Estimates from a network trained on simulations for known or invented materials (not simulated directly):

KAlOS [Cmce]; ML-hybrid DFT (HSE06); clamped-ion dielectric permittivity ε(∞): 3.0
Ce2SeBr4 [R-3m]; ML-hybrid DFT (HSE06); clamped-ion dielectric permittivity ε(∞): 4.0
Cs3KY4O8 (cesium potassium yttrium oxide) [R-3m]; ML-hybrid DFT (HSE06); clamped-ion dielectric permittivity ε(∞): 3.5
NaCa2CuS3 (sodium calcium copper sulfide) [R3m]; ML-hybrid DFT (HSE06); clamped-ion dielectric permittivity ε(∞): 4.7
Ba3PdSe2 (barium palladium selenide) [Immm]; ML-hybrid DFT (HSE06); clamped-ion dielectric permittivity ε(∞): 6.2
SrInSiMo2F13 [I4/mmm]; ML-r2SCAN+U+rVV10 and HSE06; clamped-ion dielectric permittivity ε(∞): 2.3
cadmium selenide [P6_3mc]; ML-hybrid DFT (HSE06); clamped-ion dielectric permittivity ε(∞): 6.0
Li2PbBr4 [Cmmm]; ML-HSEsol; clamped-ion dielectric permittivity ε(∞): 3.8